Estimates, from a fitted model

Columns: ML-estimated bulk modulus [GPa]; ML-estimated melting point [kelvin]; ML-estimated linear coefficient of thermal expansion [10⁻⁶/K]; ML-estimated Debye temperature [K]; ML-estimated atomic volume [Å³ per atom]
Co-Ni-Al compound CoNi2Al = 170 1585 14 444 11.52
magnesium manganese chromium oxide (Mg0.24Mn0.76Cr2O4) = 200 2274 5.7 570 10.63
cesium strontium rhenium hydride (CsSr2Re2H19) = 20 682 27 255 11.38
Gd-Nd-Bi compound Gd0.75Nd0.25Bi = 57 1954 12 183 31.9
manganese bismuth oxide (MnBi2O4) = 53 1243 9 240 16.09
yttrium lanthanum bromide (Y0.7La0.3Br3) = 22 964 22 156 33.4
La2Zr1.75Ce0.25O7 = 160 2458 9 479 14.17
Gd6AlSiN4 = 110 2147 10 351 18.20
lithium yttrium iodide (Li5YI8) (Cmmm, #65) = 16 789 45 164 31.3
SbMo2 (Pnnm, #58) = 170 1733 9 329 17.76
NaFe2HS2O7 = 49 908 16 404 12.17
NaPO2 = 36 822 25 392 13.83
Hf6BrO = 130 2145 9 227 19.38
SrCu3B0.352Ga0.088 = 71 1105 17 259 17.58
AgFe(CO3)2 = 90 1002 12 390 10.81
Ca-Gd compound CaGd = 24 1234 19 182 37.9
Ga2Fe3Si3O12 = 170 1633 5.7 622 9.87
La2TaNbO8 = 130 2082 9 392 13.73
TiIr2 = 270 2282 8 344 14.78
BInTiZr (P63/mmc) = 120 1763 9 384 16.73
NaCr(SiS3)2 = 37 1212 14 316 20.5
Al4Te9S3 = 24 915 18 180 29.3
YbAsSb2Cl2O6 = 41 1076 12 260 17.49
nickel ruthenium fluoride (NiRuF6) = 29 896 18 327 12.33